# Predictions of a model fitted to DFT for possibly hypothetical materials (not first-principles results)

At the ML-DFT (r2SCAN) level, the (11-22) surface of Sr2Pt2Ga (P-31c) shows a surface energy of 0.77 J/m2.